Estimated by a model fitted to DFT

ML-HSE06 predicts that one Be atom in place of a host Si atom in the first coordination shell of a vacancy left by a missing N atom in beta-Si3N4 (remark: shallow levels aren't counted) has a transition level above valence band (+2/+1) of 0.01 eV.
ML-estimated HSE06 gives Te on O's site next to interstitial C in polar orthorhombic HfO2 a binding energy (positive if they attract) (Te_O(+2) + C_i(+4) → Te_O–C_i(+6)) of -0.89 eV.
surrogate HSE06 gives the Zn_Si substitutional defect and Cl at an interstitial site side by side in silicon (remark: shallow levels aren't counted) a transition level above valence band (0/-1) of 0.48 eV.
estimated r2SCAN gives Br in interstitial configuration in the +1 charge state in GeO2 (space group P42/mnm) (rutile) a kinetic barrier to long-range diffusion of 0.59 eV.
estimated HSE06 predicts that a nearest-neighbor pair of interstitial F and interstitial Cr in monoclinic ZrO2 has a neutral complex dissociation energy of 3.13 eV.
estimated HSE06 predicts that the Ga_Sb-Mn_Ga complex in zinc-blende GaSb has a charge-neutral pair binding energy of 0.61 eV.
estimated HSE06 gives Ga at a P site beside As on the In site in zinc-blende InP a binding energy for all-neutral constituents of 1.93 eV.
estimated HSE06 gives interstitial Ga diffusion in Y3Al5O12 (space group Ia-3d) (garnet, charge +1) a migration barrier of 0.73 eV.
surrogate HSE06 predicts that Mg at an In site beside Fe substituting for In in bixbyite In2O3 (space group Ia-3) has a binding energy (positive if they attract) (Fe_In(+1) + Mg_In(0) → Fe_In–Mg_In(+1)) of 0.42 eV.
ML-predicted HSE06 gives interstitial N paired with a Na interstitial in diamond-cubic Ge an association energy for N_i(0) + Na_i(+1) → N_i–Na_i(+1) of 0.54 eV.
ML-HSE06 predicts that substitutional Fe on the Al site next to Ti substituting for Al in rhombohedral LaAlO3 (space group R-3c) (remark: shallow levels aren't counted) has a +1/0 level relative to the VBM of 3.3 eV.
ML-HSE06 predicts that the nearest-neighbour pair of a single F atom replacing C and Mg at a site normally held by C in diamond has a binding energy of the pair in charge state -3 of 3.78 eV.
surrogate HSE06 gives a C_i interstitial next to a F_i interstitial in low quartz (SiO2) (remark: shallow levels aren't counted) a transition level below conduction band (+1/0) of 4.22 eV.
surrogate HSE06 predicts that a complex of a La_Sr substitution and substitutional N on the O sublattice in antiferrodistortive SrTiO3 (remark: shallow levels aren't counted) has a transition level below conduction band (+6/+5) of 2.29 eV.
ML-HSE06 gives the Ni interstitial next to the S-on-O substitution in ZrSiO4 (space group I41/amd) a binding energy (positive if they attract) (S_O(0) + Ni_i(-1) → S_O–Ni_i(-1)) of 0.52 eV.
ML-estimated HSE06 gives N substituting for Si next to an O interstitial in 4H-SiC (remark: shallow levels aren't counted) a transition level below conduction band (+1/-1) of 1.4 eV.
ML-HSE06 predicts that Si on Al's site next to Si on N's site in 2H-AlN has a binding energy (positive if they attract) (Si_Al(+1) + Si_N(+1) → Si_Al–Si_N(+2)) of 0.12 eV.
ML-predicted HSE06 gives the 1NN complex of a single Mg atom replacing B with a single F interstitial in BN (space group F-43m) a binding energy (positive if they attract) (Fermi level at mid-gap) of 0.08 eV.
estimated HSE06 predicts that an interstitial H atom next to W occupying one Be site in wurtzite BeO (remark: shallow levels aren't counted) has a +2/+1 level relative to the VBM of 3.14 eV.
estimated HSE06 predicts that B on Ca's site next to interstitial Mn in CaF2 (space group Fm-3m) (remark: shallow levels aren't counted) has a 0/-1 ionization level above the VBM of 7.69 eV.
estimated HSE06 predicts that the Zn_Ga substitutional defect immediately neighbouring substitutional Y on the Ga site in wurtzite GaN (space group P63mc) has a binding energy for all-neutral constituents of 0.12 eV.
ML-estimated HSE06 predicts that the nearest-neighbour pair of the Sb_Ga substitutional defect and Cu on the Ga sublattice in zinc-blende GaP (space group F-43m) has a charge-conserving binding energy for Cu_Ga(-1) + Sb_Ga(+2) → Cu_Ga–Sb_Ga(+1) of 0.82 eV.
ML-r2SCAN gives interstitial N diffusion in SnO (space group P4/nmm) (tetragonal, charge -3) a migration barrier of 1.15 eV.
ML-predicted HSE predicts that Ca on Ga's site next to interstitial vanadium (V, which isn't a vacancy) in beta-Ga2O3 (space group C2/m) has a binding energy (positive if they attract) (Ca_Ga(-1) + vanadium_i(+2) → Ca_Ga–vanadium_i(+1)) of 0.99 eV.